{"compound": "ScB2 on InAlP2(110)", "method": "ML-r²SCAN with HSE06 band edges", "remark": "this method failed a lab check", "n-type Schottky barrier height [eV]": 1.02}
{"compound": "ZnS(110)/Ir2Si interface", "method": "ML-r²SCAN with HSE06 band edges", "remark": "this method failed a lab check", "n-type Schottky barrier height [eV]": 1.52}
{"compound": "6H-SiC(0001)/TaRu interface", "method": "ML-r²SCAN with HSE06 band edges", "remark": "this method failed a lab check", "n-type Schottky barrier height [eV]": 0.94}
{"compound": "AlP(110)/WB2 interface", "method": "ML-r²SCAN with HSE06 band edges", "remark": "this method failed a lab check", "n-type Schottky barrier height [eV]": 0.55}
{"compound": "AlGaN2(0001)/LaGe interface", "method": "ML-r²SCAN with HSE06 band edges", "remark": "this method failed a lab check", "n-type Schottky barrier height [eV]": 0.85}
{"compound": "Cd2SeTe(001)/Zr2Pd interface", "method": "ML-r²SCAN with HSE06 band edges", "remark": "this method failed a lab check", "n-type Schottky barrier height [eV]": -0.10}
{"compound": "BAs(001)/Sc5Sn3 interface", "method": "ML-r²SCAN with HSE06 band edges", "remark": "this method failed a lab check", "n-type Schottky barrier height [eV]": 0.97}
{"compound": "Si(110)/Ti2Pd3 interface, with segregated Te", "method": "ML-r²SCAN with HSE06 band edges", "remark": "this method failed a lab check", "n-type Schottky barrier height [eV]": 0.34}
{"compound": "AlSb(110)/Mg2Au interface", "method": "ML-r²SCAN with HSE06 band edges", "remark": "this method failed a lab check", "n-type Schottky barrier height [eV]": 0.92}
{"compound": "F-terminated diamond(100)/NbPd3 interface", "method": "ML-r²SCAN with HSE06 band edges", "remark": "this method failed a lab check", "n-type Schottky barrier height [eV]": 0.99}
{"compound": "AlN(0001)/TiGa3 interface", "method": "ML-r²SCAN with HSE06 band edges", "remark": "this method failed a lab check", "n-type Schottky barrier height [eV]": 2.73}
{"compound": "Ge(100)/CaSn3 interface", "method": "ML-r²SCAN with HSE06 band edges", "remark": "this method failed a lab check", "n-type Schottky barrier height [eV]": 0.34}
{"compound": "Ge(100)/LaIr2 interface", "method": "ML-r²SCAN with HSE06 band edges", "remark": "this method failed a lab check", "n-type Schottky barrier height [eV]": 0.40}
{"compound": "O-terminated diamond(100)/Hf5Ga3 interface", "method": "ML-r²SCAN with HSE06 band edges", "remark": "this method failed a lab check", "n-type Schottky barrier height [eV]": 2.96}
{"compound": "Si(111)/VPd3 interface", "method": "ML-r²SCAN with HSE06 band edges", "remark": "this method failed a lab check", "n-type Schottky barrier height [eV]": 0.64}
{"compound": "InAlAs2(001)/TiB interface", "method": "ML-r²SCAN with HSE06 band edges", "remark": "this method failed a lab check", "n-type Schottky barrier height [eV]": 0.53}